Surrogate-model predictions

Task: estimate the ML-predicted HSE06 result for the V_O defect with the Fe_i defect as its nearest neighbour in monoclinic HfO2 (remark: shallow levels aren't counted).
Answer: -1/-2 ionization level above the VBM 5.27 eV